Q: What does ML-DFT (r2SCAN) give for the (010) surface of Sr12Mo3WO24 [P21/c] (from the bulk band edges)?
A: The ionization potential is 5.15 eV.

Task: estimate the ML-DFT (r2SCAN) result for CsTl2F7 [Cmmm].
Answer: enthalpy of formation -2.26 eV/atom

Task: estimate the ML-r2SCAN+rVV10 result for As2Te3 (001)/SiO2 (001) (P41212) (remark: this method failed a lab check).
Answer: separation work 0.85 J m⁻²

Task: estimate the ML-hybrid DFT (HSE06) result for BiCu16B15Se32 [I-4, no. 82].
Answer: high-frequency dielectric constant 8.3

Q: What does ML-DFT (r2SCAN) give for the Ni–W antisite pair in WNiZn [Pnma, no. 62] (charge: 0)?
A: The antisite pair formation energy (nearby sites) is 1.52 eV.

Task: estimate the ML-DFT (PBEsol) result for Fe3Ga [P63/mmc, no. 194].
Answer: bulk resistivity at room temperature 24.3 uOhm cm

Q: What does ML-r2SCAN+U and HSE06 give for MgMnTiO4 [Cm, no. 8]?
A: The static ε_r is 22.9.

Task: estimate the ML-r2SCAN+rVV10 result for ordered Mg0.25Zn0.75Te [P-3, no. 147] (remark: without LO-TO splitting).
Answer: highest phonon wavenumber at q = 0 (without LO–TO splitting) 276 cm⁻¹

Q: What does ML-r2SCAN with HSE06 band edges give for the ZrMo2/ZnO (000-1) metal-semiconductor junction (remark: this method failed a lab check)?
A: The barrier height Φ_Bn is 0.14 eV.

Q: What does ML-r2SCAN+rVV10 give for Na4ZnP2 [R-3m, no. 166]?
A: The Tr(κ_L)/3 of the isotopically pure material at 300 K (BTE, r2SCAN functional) is 2.64 W/(m·K).

Task: estimate the ML-HSE06+SOC result for the junction between In0.75Ga0.25As and MgSe, pseudomorphic on InP(001) (remark: this method failed a lab check).
Answer: valence band discontinuity ΔE_v (positive if higher in the first layer) 1.86 eV

Q: What does ML-DFT (r2SCAN) give for the Fe4Rh3(10-17) surface [R-3m, no. 166]?
A: The γ_surf is 2.22 J m⁻².

Task: estimate the ML-DFT (r2SCAN) result for Mg3NbPd4 [P4/mmm, no. 123].
Answer: predicted electronic band gap 0.00 eV

Task: estimate the ML-HSE06+SOC result for the junction between In0.875Al0.125As0.6875P0.3125 and In0.3125Ga0.6875As0.6875Sb0.3125, pseudomorphic on In0.25Al0.75As(001) (remark: this method failed a lab check).
Answer: conduction band discontinuity ΔE_c (positive if higher in the second layer) 0.08 eV

Q: What does ML-DFT (r2SCAN) give for YGe3N5 [P21/c] (remark: without LO-TO splitting)?
A: The highest phonon wavenumber at q = 0 (without LO–TO splitting) is 955 cm⁻¹.

Q: What does ML-DFT (r2SCAN) give for amorphous Si0.62Sr0.34Al0.04O1.23N0.27 (remark: a learned potential made the glass)?
A: The predicted E_g including tail states is 3.52 eV.

Q: What does an ML model of the study of a defect (r2SCAN, against HSE06's band edges) give for Mn on Y's site in YAl3N4 [Cm] (remark: further charges may be stable)?
A: The defect formation energy (DFE) with E_F at the center of the band gap, under defect-favoring growth conditions is -1.17 eV.

Q: What does ML-r2SCAN+rVV10 with HSE06 band edges give for a PtSb (10-10) contact to V2MoO8 (010) (remark: this method failed a lab check)?
A: The barrier height Φ_Bn is 0.00 eV.

Task: estimate the ML-DFT (r2SCAN) result for the ZrH/6H-SiC (000-1) metal-semiconductor junction.
Answer: interface energy E_int 1.02 J m⁻²

Q: What does ML-r2SCAN+rVV10 give for V_Pb^0 in PbTe2 [Pa-3, no. 205] (under lead-rich conditions)?
A: The defect formation energy is 0.48 eV.

Q: What does ML-DFT (r2SCAN) give for the FeRh2Ir2(021) surface [Pmmn, no. 59]?
A: The work function Φ is 4.97 eV.

Task: estimate the ML model of a learned potential result for amorphous Si0.7Sc0.2Ti0.1O1.73N0.11.
Answer: volumetric mass density 2.58 g/cc

Task: estimate the ML-DFT (r2SCAN) result for the Mo2C/In2AsP (110) metal-semiconductor junction.
Answer: interface energy E_int 1.49 J m⁻²

Q: What does ML-DFT (r2SCAN) give for Y24Al14CdGa [I4/mcm, no. 140]?
A: The modulus of elasticity in shear is 36.7 GPa.